{"compound": "kappa-phase Hf9Mo4S", "system": "Mo–S exchange defect, charge: 0", "method": "ML-DFT (r2SCAN)", "formation energy of a close antisite pair [eV]": 1.8}
{"compound": "Ba4Si6NiSn", "space_group": "No. 182", "system": "Ni–Ba exchange defect, charge: 0", "method": "ML-DFT (r2SCAN)", "formation energy of a close antisite pair [eV]": 4.0}
{"compound": "YRu2Ge2", "space_group": "No. 139", "system": "Ru–Ge exchange defect, charge: 0", "method": "ML-DFT (r2SCAN)", "formation energy of a close antisite pair [eV]": 3.2}
{"compound": "Sc3Cu3Se11", "space_group": "No. 164", "system": "Sc–Se exchange defect, charge: 0", "method": "ML-r²SCAN+rVV10", "formation energy of a close antisite pair [eV]": 1.9}
{"compound": "CoTe6O13", "space_group": "No. 2", "system": "Co–Te exchange defect, charge: 0", "method": "ML-DFT (r2SCAN)", "formation energy of a close antisite pair [eV]": 1.9}
{"compound": "HgMoO4", "space_group": "P-1", "system": "Hg and Mo on each other's sites, charge: 0", "method": "ML-DFT (r2SCAN)", "formation energy of a close antisite pair [eV]": 3.6}
{"compound": "Ta5Ru4Si4", "space_group": "No. 87", "system": "Ta–Ru exchange defect, charge: 0", "method": "ML-DFT (r2SCAN)", "formation energy of a close antisite pair [eV]": 0.6}
{"compound": "hafnium tungstate", "space_group": "No. 198", "system": "W–Hf exchange defect, charge: 0", "method": "ML-DFT (r2SCAN)", "formation energy of a close antisite pair [eV]": 3.1}
{"compound": "ZrWY", "space_group": "P4/nmm", "system": "W and Zr on each other's sites, charge: 0", "method": "ML-DFT (r2SCAN)", "formation energy of a close antisite pair [eV]": 1.3}
{"compound": "Cs2Na", "space_group": "No. 164", "system": "Na–Cs exchange defect, charge: 0", "method": "ML-DFT (r2SCAN)", "formation energy of a close antisite pair [eV]": 0.3}
{"compound": "Ta5Si", "space_group": "No. 65", "system": "Si–Ta exchange defect, charge: 0", "method": "ML-DFT (r2SCAN)", "formation energy of a close antisite pair [eV]": 0.6}
{"compound": "lanthanum oxyorthosilicate", "space_group": "No. 15", "system": "Si–La exchange defect, charge: 0", "method": "ML-DFT (r2SCAN)", "formation energy of a close antisite pair [eV]": 5.6}
{"compound": "Ag2RhF6", "space_group": "No. 136", "system": "Ag–Rh exchange defect, charge: 0", "method": "ML-DFT (r2SCAN)", "formation energy of a close antisite pair [eV]": 1.2}
{"compound": "Nb2PC", "space_group": "P63/mmc", "system": "Nb and P on each other's sites, charge: 0", "method": "ML-DFT (r2SCAN)", "formation energy of a close antisite pair [eV]": 6.9}
{"compound": "CaYCu2Ga4", "space_group": "No. 189", "system": "Cu–Ca exchange defect, charge: 0", "method": "ML-DFT (r2SCAN)", "formation energy of a close antisite pair [eV]": 2.0}
{"compound": "dicobalt germanide", "space_group": "No. 62", "system": "Co–Ge exchange defect, charge: 0", "method": "ML-DFT (r2SCAN)", "formation energy of a close antisite pair [eV]": 1.1}
{"compound": "La2Pd2In", "space_group": "P4/mbm", "system": "In and Pd on each other's sites, charge: 0", "method": "ML-DFT (r2SCAN)", "formation energy of a close antisite pair [eV]": 1.2}
{"compound": "V3Co4Ni2Sn3", "space_group": "No. 12", "system": "tin–vanadium anti-site defect pair, charge: 0", "method": "ML-DFT (r2SCAN)", "formation energy of a close antisite pair [eV]": 1.0}
{"compound": "SrSc5Al2GaMo2", "space_group": "C2/m", "system": "Al and Sr on each other's sites, charge: 0", "method": "ML-DFT (r2SCAN)", "formation energy of a close antisite pair [eV]": 2.0}
{"compound": "GeNb3Bi6", "space_group": "No. 193", "system": "Ge–Nb exchange defect, charge: 0", "method": "ML-DFT (r2SCAN)", "formation energy of a close antisite pair [eV]": 2.5}
{"compound": "Co2VSe3", "space_group": "P21/m", "system": "V and Co on each other's sites, charge: 0", "method": "ML-DFT (r2SCAN)", "formation energy of a close antisite pair [eV]": 1.2}
{"compound": "indium niobate", "space_group": "No. 12", "system": "In–Nb exchange defect, charge: 0", "method": "ML-DFT (r2SCAN)", "formation energy of a close antisite pair [eV]": 1.9}
{"compound": "Ni2SiO4", "space_group": "Fd-3m", "system": "Ni and Si on each other's sites, charge: 0", "method": "ML-r²SCAN+U", "formation energy of a close antisite pair [eV]": 3.7}
{"compound": "CuSi26C27", "space_group": "No. 216", "system": "Cu–C exchange defect, charge: 0", "method": "ML-DFT (r2SCAN)", "formation energy of a close antisite pair [eV]": 4.4}